Calculated results with some random noise added

When Y at a site normally held by Hf with Y occupying one Hf site as its nearest neighbour in monoclinic HfO2 (P21/c) is calculated with approximate HSE06, the transition level above valence band (0/-1) is 0.39 eV.
When a nearest-neighbor pair of interstitial Na and substitutional Mg on the Si sublattice in α-quartz SiO2 is calculated with approximate HSE06 (remark: the host may rearrange around Mg_Si–Na_i(+2); the host may rearrange around Mg_Si–Na_i(+1)), the position of the +2/+1 level above the VBM is 0.28 eV.
We ran approximate HSE06 on substitutional magnesium on the hafnium sublattice next to an extra, interstitial hydrogen atom in HfZrO4 (Pc) (an ordered alloy) and found that its transition level for -1/-3 relative to the VBM is 4.61 eV.
We ran approximate HSE06 on the Be-on-Al substitution and the Ca-on-Al substitution side by side in wurtzite AlN (remark: the host may rearrange around Be_Al–Ca_Al(+1)) and found that its +1/0 level relative to the VBM is 0.21 eV.
When the first-neighbour pair formed by an empty F lattice site and a single Y atom replacing Ca in fluorite CaF2 is calculated with approximate HSE06, the energy of the +2/+1 transition above the valence band top is 6.81 eV.
When B on Si's site next to La on Hf's site in hafnon, HfSiO4 is calculated with approximate HSE06 (remark: the host may rearrange around B_Si–La_Hf(+1)), the transition level above valence band (+1/0) is 0.48 eV.
When Hf occupying one Al site as a nearest neighbour of the Si_Al substitutional defect in α-Al2O3 is calculated with approximate HSE06, the transition level above valence band (0/-2) is 7.64 eV.
When C at a N site paired with substitutional Mg on the Si sublattice in beta-Si3N4 (P63/m) is calculated with approximate HSE06 (remark: C_N–Mg_Si can rearrange into a lower defect), the -2/-3 thermodynamic level (from VBM) is 3.09 eV.
When the B vacancy in h-BN (P63/mmc) is calculated with approximate HSE06 (remark: v_B can rearrange into a lower defect), the -1/-2 thermodynamic level (from VBM) is 3.92 eV.
We ran approximate HSE06 on a vacancy of O next to a vacancy of O in MgO (Fm-3m) and found that its transition level for +1/0 relative to the VBM is 3.93 eV.
We ran approximate HSE06 on Ga on Si's site next to Sn on Si's site in silicon and found that its ε(0/-1) referenced to the valence band edge is 0.17 eV.
We ran approximate HSE06 on Ge occupying one Si site immediately neighbouring the Si vacancy in 4H-SiC (P63mc) (remark: Ge_Si–v_Si can rearrange into a lower defect) and found that its transition level above valence band (-1/-2) is 2.15 eV.
We ran approximate HSE06 on a V_S vacancy beside a rhenium atom occupying a tungsten site in 2H-WS2 (P63/mmc) and found that its 0/-1 level relative to the VBM is 1.44 eV.
When the nearest-neighbour pair of the N-on-O substitution and Ge substituting for Ga in beta-Ga2O3 (C2/m) is calculated with approximate HSE06 (remark: the host may rearrange around Ge_Ga–N_O(+3)), the ε(+3/+2) referenced to the valence band edge is 1.12 eV.
When a complex of fluorine at an oxygen site and a V_Sc vacancy in bixbyite Sc2O3 is calculated with approximate HSE06 (remark: the host may rearrange around F_O–v_Sc(+1)), the energy of the +1/-2 transition above the valence band top is 1.42 eV.